rhombohedral LiCu₃SbO₆ in R3̄c by ML-r²SCAN => widest phononic band gap 13 cm^-1